Output of a DFT surrogate for known or invented materials (not calculations)

Calculations on monoclinic NaV3O8 (sodium trivanadate) (P21/m) with ML-r2SCAN meta-GGA (remark: without LO-TO splitting) yield a highest-frequency Γ mode without LO–TO splitting of 1064 cm-1. With ML-r2SCAN meta-GGA, we obtain for orthorhombic MgPd5Zn6 (Immm) (remark: without LO-TO splitting) a highest-frequency Γ mode without LO–TO splitting of 256 cm-1.